Machine-learning estimates, not calculations

We ran ML-estimated HSE06 on a complex of B on the C site and an extra, interstitial Fe atom in 4H-SiC and found that its energy released by the reaction B_C(0) + Fe_i(+2) → B_C–Fe_i(+2) is 1.75 eV. We ran surrogate HSE06 on an extra Cu atom between lattice sites as a nearest neighbour of substitutional Mg on the Si site in diamond cubic Si [Fd-3m] and found that its binding energy (positive if they attract) (between neutral defects) is 1.74 eV. When the Zr_Zn-V_Zn pair in zinc-blende ZnTe is calculated with ML-predicted HSE06, the binding energy (positive if they attract) (Zr_Zn(0) + v_Zn(-2) → Zr_Zn–v_Zn(-2)) is 0.23 eV. We ran estimated HSE06 on a nearest-neighbor pair of Sb substituting for Si and Pt on the Ge site in zinc-blende SiGe [F-43m] (an ordered alloy) and found that its binding energy (positive if they attract) (Pt_Ge(0) + Sb_Si(+1) → Pt_Ge–Sb_Si(+1)) is 0.33 eV.